Neural-network predictions for possibly hypothetical materials (not simulated directly):

With ML-r2SCAN with hybrid band edges, we obtain for amorphous Sn1O1.71N0.19 on 4H-SiC (remark: a learned potential made the glass; this method failed a lab check) an electron barrier from the semiconductor into the insulator of -1.85 eV.
Calculations on the interface between B2Hf2O7 and AlGaAs2 with ML-r2SCAN with hybrid band edges (remark: a learned potential made the glass; this method failed a lab check) yield an electron barrier from the semiconductor into the insulator of 1.79 eV.